Rough figures, taken from calculations and perturbed at random.

The approximate r2SCAN number for the interfacial segregation energy relative to bulk In₀.₅Al₀.₅P of N in place of P at the interface of In0.5Al0.5P on In0.5Ga0.5P(001) (1.55×10¹⁴ per cm²) is about 0.04 eV.
This section concerns In₀.₅Al₀.₅P on (001) In₀.₅Ga₀.₅P with Sb substitution for P at the interface (2D concentration of 1.55×10¹⁴ atoms per cm²), whose interfacial segregation energy relative to bulk In₀.₅Ga₀.₅P in approximate r2SCAN is about -0.03 eV.
Approximate HSE06 interfacial segregation energy relative to bulk Si₀.₇₅Ge₀.₂₅ for an interfacial Te_Ge or Te_Si defect in the Si₀.₇₅Ge₀.₂₅/Si(001) heterostructure (2D concentration of 1.69×10¹⁴ atoms per cm²) (remark: the alloy is an ordered stand-in): about -0.01 eV.
Based on approximate HSE06, the interfacial segregation energy relative to bulk GaAs for the Bi-for-As or Bi-for-P substitution at the heterointerface of In₀.₅Ga₀.₅P on (001)-oriented GaAs (2D concentration of 1.56×10¹⁴ atoms per cm²) is estimated at -0.01 eV.
With the approximate r2SCAN functional, the segregation energy from bulk Si for an interfacial Sb_Ge or Sb_Si defect in the Si₀.₅Ge₀.₅/Si(001) heterostructure (2D concentration of 0.84×10¹⁴ atoms per cm²) (remark: the alloy is an ordered stand-in) works out to 0.0 eV.
Note on an interfacial Te_Ge or Te_Si defect in the Si₀.₅Ge₀.₅/Si(110) heterostructure (2D concentration of 0.6×10¹⁴ atoms per cm²) (remark: the alloy is an ordered stand-in): interfacial segregation energy relative to bulk Si₀.₅Ge₀.₅ with approximate r2SCAN is 0.0 eV.
For the interfacial segregation energy relative to bulk GaAs of AlAs on (001) GaAs with Te substitution for As at the interface (2D concentration of 0.78×10¹⁴ atoms per cm²), approximate r2SCAN yields about 0.07 eV.
The interfacial segregation energy relative to bulk In₀.₅Ga₀.₅As obtained with approximate r2SCAN for an interfacial B impurity occupying the Al, Ga or In site in the In₀.₅Al₀.₅As-on-In₀.₅Ga₀.₅As(001) heterostructure (2D concentration of 0.72×10¹⁴ atoms per cm²) is about 0.00 eV.
What does approximate HSE06 give for the interfacial segregation energy relative to bulk GaAs of the Be-for-Al or Be-for-Ga substitution at the heterointerface of AlAs on (001)-oriented GaAs (2D concentration of 1.56×10¹⁴ atoms per cm²)? 0.07 eV.
In the case of Se in place of Ge or Si at the interface of Ge on Si(001) (0.84×10¹⁴ per cm²), the segregation energy from bulk Ge from approximate r2SCAN is about -0.12 eV.
Entry for Tl in place of Ge or Si at the interface of Si0.75Ge0.25 on Si(110) (1.19×10¹⁴ per cm²) (remark: the alloy is an ordered stand-in): approximate r2SCAN segregation energy from bulk Si = about -0.06 eV.
System: the Mn-for-Ga or Mn-for-In substitution at the heterointerface of In₀.₅Ga₀.₅As on (001)-oriented InP (2D concentration of 1.43×10¹⁴ atoms per cm²); functional: approximate r2SCAN; interfacial segregation energy relative to bulk InP: -0.11 eV.
Applied to S in place of As at the interface of Al0.5Ga0.5As on GaAs(001) (1.56×10¹⁴ per cm²), approximate r2SCAN gives the interfacial segregation energy relative to bulk Al₀.₅Ga₀.₅As as 0.0 eV.
Within the approximate r2SCAN approximation, the segregation energy from bulk Ge for the Ge/Si(111) heterojunction with Li incorporated interstitially at the interface (2D concentration of 1.95×10¹⁴ atoms per cm²) takes the value about -0.06 eV.
Approximate r2SCAN | the Mn-for-Al or Mn-for-Ga substitution at the heterointerface of Al₀.₂₅Ga₀.₇₅N on (0001)-oriented GaN (2D concentration of 2.85×10¹⁴ atoms per cm²) | interfacial segregation energy relative to bulk GaN | -0.03 eV
Entry for the Mn-for-Al or Mn-for-Ga substitution at the heterointerface of Al₀.₅Ga₀.₅As on (001)-oriented GaAs (2D concentration of 1.56×10¹⁴ atoms per cm²): approximate r2SCAN interfacial segregation energy relative to bulk Al₀.₅Ga₀.₅As = 0.0 eV.
We report the approximate HSE06 segregation energy from bulk Ge for N substituting for Ge at the interface between GaAs and the Ge(110) substrate (2D concentration of 1.46×10¹⁴ atoms per cm²) as about -0.3 eV.
Density functional theory with approximate HSE06 puts the interfacial segregation energy relative to bulk GaN for the B-for-Al or B-for-Ga substitution at the heterointerface of AlN on (0001)-oriented GaN (2D concentration of 2.85×10¹⁴ atoms per cm²) at about 0.0 eV.
